Compound & Symmetry & Functional & Remark & Predicted band gap [eV] \\
\hline
K$_3$Li$_3$La$_2$Pa$_4$S$_{15}$ & #8 & ML-DFT (r2SCAN) & - & 0.0 \\
HgBeSe$_2$ & #115 & ML-DFT (r2SCAN) & - & 1.0 \\
Ca$_9$LaIn$_4$PdS & #164 & ML-DFT (r2SCAN) & - & 0.0 \\
YTi$_{21}$Mn$_{32}$Al$_7$Co$_3$H$_8$ & #123 & ML-DFT (r2SCAN) & - & 0.0 \\
RuNi & #57 & ML-DFT (r2SCAN) & - & 0.0 \\
BaTlAsS4 & I-4 & ML-r2SCAN+rVV10 & - & 2.0 \\
Na$_6$ZnBr$_8$ & #225 & ML-r2SCAN+rVV10 & - & 4.0 \\
Sc$_2$Sb$_{10}$Rh$_3$C$_5$S$_{10}$ & #2 & ML-DFT (r2SCAN) & - & 0.0 \\
HfTa$_{18}$Ti$_6$Fe$_3$Au$_5$ & #47 & ML-DFT (r2SCAN) & - & 0.0 \\
MgIr$_6$Ge$_4$ & #8 & ML-DFT (r2SCAN) & - & 0.0 \\
Ni$_2$PtAl$_2$Ge & #123 & ML-DFT (r2SCAN) & - & 0.0 \\
KPO3 & Pnma & ML-r2SCANh & - & 6.6 \\
OsC4SO8 & P21 & ML-r2SCAN+rVV10 & - & 2.1 \\
NdAg3As & P4/nmm & ML-DFT (r2SCAN) & 4f levels left out & 0.0 \\
ScSO$_4$ & #2 & ML-DFT (r2SCAN) & - & 4.1 \\
Ca$_6$H$_{13}$C$_6$N$_2$O$_5$F$_3$ & #1 & ML-r2SCAN+rVV10 & - & 4.6 \\